Predictions of a model fitted to DFT for materials that may not exist:

Q: What does ML-HSE06 give for MnTa2Sb6O21 [P21/c]?
A: The estimated energy gap is 1.9 eV.

Q: What does ML-HSE06 give for Fe8Co4Te3Se9 [Pm]?
A: The estimated energy gap is 1.1 eV.